# Values estimated by a neural network for possibly hypothetical materials (not first-principles results)

crystal & symmetry & functional & optical dielectric constant calculated with r2SCAN \\
\hline
AgHg3Na2O12V3 & Cm, no. 8 & ML-r2SCAN & 4.40 \\